Machine-learning estimates, not calculations

compound; symmetry; system; functional; complex binding energy for (Br_C-Hᵢ) (q = -1) from Br_C (q = 0) + Hᵢ (q = -1) (> 0 is attractive) [eV]
4H-silicon carbide; P6₃mc; pair made of Br substituting for C and a H interstitial defect; ML-predicted HSE06; 0.85